Estimates, from a fitted model

Near room temperature, the ML-estimated thermal conductivity of Al5In3O12 (space group Ia-3d) is 8.9 W/(m K).
Near room temperature, the ML-estimated smallest direct gap of Cs₂AgBiBr₄.₆₉I₁.₃₁ is 1.73 eV.
Near room temperature, the ML-estimated volume per atom of LiSr₀.₁Ca₀.₉P is 19.8 Å³.
Near room temperature, the ML-estimated bulk modulus of ErPdSb is 100 GPa.